Sc4PdIr2In in R-3m by ML-r2SCAN -> (ρλ)_max (worst transport axis) 14.6 ×10⁻¹⁶ Ω m²
Sc4Si3SnS10 in #156 by ML-r2SCAN+rVV10 -> ratio of bulk to shear moduli (K/G) 1.76